Ba2Ta2O7 (I4/mmm) by ML-r2SCAN+rVV10 -> electron effective mass 0.56 m_e
ZnAlSbTe (I212121) by ML-r2SCAN+rVV10 -> electron effective mass 0.206 m_e
KPbBe$_{2}$(BO$_{3}$)$_{2}$F (P6$_{3}$/m) by ML-r2SCAN meta-GGA -> electron effective mass 1.12 m_e
FrEuCl$_{3}$ (P4/mbm) by ML-r2SCAN+rVV10 -> electron effective mass 0.40 m_e
Au$_{2}$HfO$_{5}$ (P1) by ML-r2SCAN+rVV10 -> electron effective mass 1.61 m_e
CsZrS2F (#11) by ML-r2SCAN meta-GGA -> electron effective mass 0.96 m_e
Bi2Si2O7 (Fd-3m) by ML-r2SCAN, without spin-orbit coupling, over all directions -> electron effective mass 0.88 m_e
ScSe$_{2}$ (P$\bar{1}$) by ML-r2SCAN+rVV10 -> electron effective mass 0.55 m_e
Ca$_{8}$PbZn$_{7}$O$_{16}$ (Cm) by ML-r2SCAN, without spin-orbit coupling, over all directions -> electron effective mass 0.54 m_e
ZrIBr2 (C2) by ML-r2SCAN+rVV10 -> electron effective mass 2.23 m_e
Nd2O2(SO4) (C2/c) by ML-r2SCAN+rVV10 -> electron effective mass 1.10 m_e
Sr7Y6SeF30 (R-3) by ML-r2SCAN meta-GGA -> electron effective mass 11.9 m_e
silver tetrafluoroaurate (Immm) by ML-r2SCAN+rVV10 -> electron effective mass 2.54 m_e
BaS$_{2}$SnO$_{6}$ (Pmm2) by ML-r2SCAN+U -> electron effective mass 1.40 m_e
potassium monophosphide (P2$_{1}$/c) by ML-r2SCAN meta-GGA -> electron effective mass 0.71 m_e
KRbReH$_{9}$ (P$\bar{4}$2$_{1}$m) by ML-r2SCAN meta-GGA -> electron effective mass 2.22 m_e